Machine-learning estimates for real and hypothetical materials (not simulated directly):

Compound & Symmetry & Method & Spin polarization ratio at the Fermi level [%] \\
\hline
intermetallic Sc4RuIr & P4/mmm & ML-r²SCAN & 31 \\